Estimated by a model fitted to DFT

crystal	method	remark	work of separation [J/m²]
P213 RhSi(110) on I4/mmm Gd2BiO2(001)	surrogate r2SCAN+rVV10	-	2.5
SiO₂(101) [P4₁2₁2] covered by ScPt₃(111) [Pm3̄m]	surrogate r2SCAN+rVV10	this method failed a lab check: work of separation	2.5